Estimates, from a fitted model

# ML-estimated E_g [eV]; ML-estimated bulk modulus B [GPa]
KSc(GeO3)2: 5.2, 79
ErPd0.96Rh0.04Sb: 0.23, 101
scandium silver selenide (ScAgSe2): 1.3, 61
KCl0.8Br0.2: 7.8, 17.6
NaLaSe3: 1.8, 33.9
BaLi2SiSe4: 3.2, 37.6
strontium aluminum tin oxide (SrAl2Sn2O8): 4.6, 92
Li0.5GePb1.75Se0.5S3.5: 1.8, 36.4
FeB2V3O10: 1.4, 133
Al0.004Si0.99Ga0.016In0.02Te: 1.0, 31.2